Surrogate-model predictions

| Compound | Space group | Case | Method | Remark | Result |
|---|---|---|---|---|---|
| wurtzite AlN | P63mc | substitutional S on the N site paired with substitutional Y on the Al site | ML-estimated HSE06 hybrid DFT | shallow levels aren't counted | transition level below conduction band (+1/0) 0.56 eV |
| monoclinic HfO2 | - | substitutional Sc on the Hf site paired with N at an interstitial site | estimated HSE06 hybrid DFT | shallow levels aren't counted | transition level below conduction band (+1/0) 3.38 eV |
| β-Ga2O3 | C2/m | Si on Ga's site next to interstitial Mn | surrogate HSE06 hybrid DFT | shallow levels aren't counted | transition level below conduction band (+3/+2) 1.91 eV |
| monoclinic ZrHfO4 | Pc | substitutional Ga on the Hf site paired with substitutional Ta on the Zr site, ordered alloy structure | estimated HSE06 hybrid DFT | shallow levels aren't counted | transition level below conduction band (-3/-4) 0.2 eV |
| alpha-Al2O3 | - | substitutional Ca on the Al site paired with substitutional Zn on the Al site | ML-predicted HSE06 hybrid DFT | shallow levels aren't counted | transition level below conduction band (+1/0) 7.44 eV |